Rough figures, taken from calculations and perturbed at random.

Method: approximate r²SCAN (Ansatz, on a learned potential's structure, coarse mesh); property: per-defect segregation energy; structure: a Σ17(530) grain boundary in W, second form, with B in hole 1 and C in hole 2; value: about -3.8 eV.
Approximate HSE06 hybrid DFT | Zn on Y's site in cubic Y2O3 (Ia-3) (remark: some electrons of Zn_Y(-3) may be the host's own) | metastable E$_{c}$ − ε(2-/3-) | 1.07 eV
Question: For an interfacial Mg_Ge or Mg_Si defect in the Si$_{0.5}$Ge$_{0.5}$/Si(111) heterostructure (incorporated dose: 0.65x10^14 at/cm2) (remark: the alloy is an ordered stand-in), what is the ΔE$_{seg}$ (Si$_{0.5}$Ge$_{0.5}$ bulk → interface) in approximate r2SCAN meta-GGA? Answer: about 0.03 eV.
For reference, the approximate LDA (VASP, on a learned potential's structure, mesh ang: 32) per-defect segregation energy for a Σ3(111) grain boundary in Cu with S for its roomy atom, in a 4-fold cell is -0.1 eV.
When the complex formed by a vanadium substitutional on silicon and a phosphorus substitutional on silicon in 4H-silicon carbide (P6$_{3}$mc, #186) is treated with approximate HSE06 hybrid DFT, the binding energy of the complex (neutral defects, positive = bound) is about 1.88 eV.
Density functional theory with approximate HSE06 hybrid DFT puts the binding energy of the complex (Fermi level at the host's own trapped hole's level, positive = bound) for the complex formed by a silicon substitutional on zirconium and a silicon substitutional on zirconium (Si$_\text{Zr}$–Si$_\text{Zr}$) in m-zirconia at 0.51 eV.
In approximate r2SCAN meta-GGA, the metastable ε(+/0) − E$_{v}$ associated with a sulfur substitutional on oxygen (S$_\text{O}$) in β-gallium oxide is 0.2 eV.
Turning to the complex formed by a titanium substitutional on aluminum and a beryllium substitutional on aluminum (Ti$_\text{Al}$–Be$_\text{Al}$) in wurtzite aluminum nitride (P6$_{3}$mc, #186), the approximate HSE06 hybrid DFT binding energy of the complex (neutral defects, positive = bound) amounts to 3.52 eV.
The binding energy of the complex (neutral defects, positive = bound) for the complex formed by the nitrogen self-interstitial and a sulfur substitutional on nitrogen (N$_\text{i}$–S$_\text{N}$) in w-aluminum nitride, according to approximate HSE06 hybrid DFT, is about 2.79 eV.
We report the approximate HSE06 hybrid DFT barrier to migration in the [0 0 1] direction for interstitial nitrogen diffusion in germanium dioxide (P3$_{1}$21, #152, α-quartz, triply positive) as 1.26 eV.
If you need the ideal work of separation for Ti$_{2}$AlN(0001) on an YF$_{3}$(010) substrate (remark: this method failed a lab check: work of separation), approximate r²SCAN+rVV10 gives about 1.1 J m-2.
Q: What is the approximate HSE06 hybrid DFT metastable E$_{c}$ − ε(+/0) for O on P's site next to S on P's site in zinc-blende GaP (F-43m) (remark: the host may rearrange around O_P–S_P(0))? A: about 1.2 eV.
Note that the approximate HSE06 hybrid DFT binding energy of the complex (neutral defects, positive = bound) for the complex formed by a silicon antisite on the hafnium site and a boron substitutional on silicon (Si$_\text{Hf}$–B$_\text{Si}$) in hafnium silicate (I4$_{1}$/amd, #141) is 1.1 eV.
In this work, the segregation energy relative to the bulk for Ga for Si in plane 3 (site 1, with 3 Ge and 1 Si as neighbours) at a contact of amorphous Ti0.50(Si,Ge)0.50 on Si0.5Ge0.5, sample 17 at the approximate r²SCAN (VASP, relaxed, k points: 4) level is about -0.27 eV.
In the approximate r2SCAN meta-GGA description of v$_\text{O}$-mediated N$_\text{O}$ diffusion in zirconia (P2$_{1}$/c, #14, monoclinic, singly negative), the peak energy of the highest guest-atom jump is about 2.9 eV.
Property: E$_{c}$(InSe) - E$_{c}$(WSi$_{2}$N$_{4}$); system: InSe/WSi$_{2}$N$_{4}$ bilayer; approximate r²SCAN+rVV10 with HSE06 band edges value: about -1.79 eV.
The predicted E$_{v}$(β-Ga$_{2}$O$_{3}$) - E$_{v}$(β-AlIn$_{0.25}$Ga$_{0.75}$O$_{3}$) for a β-Ga$_{2}$O$_{3}$/β-AlGa$_{0.75}$In$_{0.25}$O$_{3}$ heterostructure grown on β-Ga$_{2}$O$_{3}$(010) (remark: this method failed a lab check: barrier for holes), using approximate dielectric-dependent hybrid with spin–orbit coupling, is about -0.1 eV.
